| compound | symmetry | method | work function Φ [eV] |
|---|---|---|---|
| Ca6Ga7O16 (411) surface | I-43d | ML-r2SCAN | 3.5 |